Machine-learning estimates, not calculations

Within ML-predicted HSE06, the C_Hf-Si_Hf complex in monoclinic HfO2 (remark: shallow levels aren't counted) is found to have a (0/+1) CTL above the VBM of 0.96 eV.
The Au_C-S_Si complex in 3C-SiC [F-43m] was studied in ML-predicted HSE06, where its complex binding energy (positive = bound) for (Au_C-S_Si)′ from Au_C′′ + S_Si^• equals 3.8 eV.
The Be_Al-Ti_Al complex in α-Al2O3 [R-3c] was studied in surrogate HSE06, where its complex binding energy (positive = bound) for neutral pair from neutral constituents equals 3.66 eV.